formula & symmetry & case & theory & result \\
\hline
monoclinic CsZn4(AlO3)3 & P2/c & 300 K & ML-r²SCAN & isotopically pure lattice thermal conductivity 3.2 W/(m K) \\
SiAs4Te8 & F-43m & - & ML-r2SCAN+rVV10 & mean lattice thermal conductivity with one isotope of each element at 300 K by the Boltzmann equation in r2SCAN 0.8 W/(m K) \\
tetragonal Li3Cd8In3Hg4S18 & I-42m & 300 K & ML-r2SCAN+rVV10 & isotopically pure lattice thermal conductivity 1.2 W/(m K) \\
monoclinic BiInTa2O8 & C2/c & 300 K & ML-r²SCAN & isotopically pure lattice thermal conductivity 2.8 W/(m K) \\
monoclinic Cs2Al2GeO6 & C2/m & 300 K & ML-r²SCAN & isotopically pure lattice thermal conductivity 6 W/(m K) \\
tetragonal BaSrSi2Sn2O10 & I-42d & 300 K & ML-r²SCAN & isotopically pure lattice thermal conductivity 2.8 W/(m K) \\
monoclinic CsCu3TiTe4 & P2_1/m & - & ML-r2SCAN+rVV10 & mean lattice thermal conductivity with one isotope of each element at 300 K by the Boltzmann equation in r2SCAN 0.7 W/(m K) \\
Ba6Mg3AlAs7 & R-3 & - & ML-r2SCAN+rVV10 & mean lattice thermal conductivity with one isotope of each element at 300 K by the Boltzmann equation in r2SCAN 1.5 W/(m K) \\